Estimates for ideal, clean interfaces

According to ML-estimated r2SCAN+rVV10, NbP(103) (I4₁md) with a CuSe₂(010) (Pnnm) overlayer has a separation work of 1.1 J m⁻².

According to ML-estimated r2SCAN+rVV10, LiI(100) (Fm3̄m) with a Ca₄As₂O(101) (I4/mmm) overlayer has a separation work of 0.7 J m⁻².

According to ML-estimated r2SCAN+rVV10, Co(101̄0) (P6₃/mmc) with a W(111) (Pm3̄n) overlayer has a separation work of 5.1 J m⁻².

At the ML-estimated r2SCAN+rVV10 level, TbAs(100) (Fm3̄m) with a Pt₂Te₃(0001) (R3̄m) overlayer shows a separation work of 0.5 J m⁻².

According to ML-estimated r2SCAN+rVV10, OsP₂(010) (Pnnm) with a SmRh(111) (Pm3̄m) overlayer (remark: this method failed a lab check: work of separation) has a separation work of 3.2 J m⁻².

At the ML-estimated r2SCAN+rVV10 level, Hf(0001) (P6₃/mmc) with a Zr₂Si(101) (I4/mcm) overlayer shows a separation work of 3.4 J m⁻².

At the ML-estimated r2SCAN+rVV10 level, R-3m Pt3Te4(0001) on P63/mmc Ta2AlC(0001) shows a separation work of 2.3 J m⁻².

According to ML-estimated r2SCAN+rVV10, Pnma Co2Si(001) on P4/mbm Hf3Si2(110) has a separation work of 5.1 J m⁻².

At the ML-estimated r2SCAN+rVV10 level, RbNdS₂(101̄4) (R3̄m) with a TmOI(001) (P4/nmm) overlayer shows a separation work of 0.3 J m⁻².

At the ML-estimated r2SCAN+rVV10 level, WC(112̄0) (P6̄m2) with a CrB(010) (Cmcm) overlayer shows a separation work of 5.7 J m⁻².

At the ML-estimated r2SCAN+rVV10 level, CoSi₂(111) (Fm3̄m) with an InTe(111) (Fm3̄m) overlayer shows a separation work of 1.3 J m⁻².

According to ML-estimated r2SCAN+rVV10, YCu₅(101̄0) (P6/mmm) with a TaIr₃(111) (Pm3̄m) overlayer has a separation work of 3.9 J m⁻².

According to ML-estimated r2SCAN+rVV10, AgAuF₄(110) (I4/mcm) with a NbIr₃(110) (Pm3̄m) overlayer (remark: this method failed a lab check: work of separation) has a separation work of 3.2 J m⁻².

At the ML-estimated r2SCAN+rVV10 level, Sc₅Ge₃(0001) (P6₃/mcm) with a V₃Sb(111) (Pm3̄n) overlayer shows a separation work of 2.8 J m⁻².

According to ML-estimated r2SCAN+rVV10, Sn(110) (I4₁/amd) with a FeSn(0001) (P6/mmm) overlayer has a separation work of 2.3 J m⁻².

According to ML-estimated r2SCAN+rVV10, LaH₂(111) (Fm3̄m) with a Ra(110) (Im3̄m) overlayer has a separation work of 0.7 J m⁻².

According to ML-estimated r2SCAN+rVV10, P63/mmc Mg(0001) on P4/mmm MnAl(001) has a separation work of 2.2 J m⁻².

According to ML-estimated r2SCAN+rVV10, Lu₂Ti₂O₇(110) (Fd3̄m) with a MnSb(101̄0) (P6₃/mmc) overlayer (remark: this method failed a lab check: work of separation) has a separation work of 0.6 J m⁻².

According to ML-estimated r2SCAN+rVV10, ErMg(111) (Pm3̄m) with an Ac(111) (Fm3̄m) overlayer has a separation work of 1.8 J m⁻².

At the ML-estimated r2SCAN+rVV10 level, I41md NbP(001) on Fm-3m Ni(111) shows a separation work of 4.6 J m⁻².

According to ML-estimated r2SCAN+rVV10, LiGa(111) (Fd3̄m) with a ZrSi(001) (Cmcm) overlayer has a separation work of 1.5 J m⁻².

At the ML-estimated r2SCAN+rVV10 level, Na₂O(110) (Fm3̄m) with a FeCo(110) (Pm3̄m) overlayer (remark: this method failed a lab check: work of separation) shows a separation work of 1.4 J m⁻².

At the ML-estimated r2SCAN+rVV10 level, Cmcm ZrSi(010) on P-3m1 HfSe2(0001) (remark: this method failed a lab check: work of separation) shows a separation work of 0.3 J m⁻².

At the ML-estimated r2SCAN+rVV10 level, Y₂C(0001) (R3̄m) with a MoSi₂(101) (I4/mmm) overlayer shows a separation work of 3.3 J m⁻².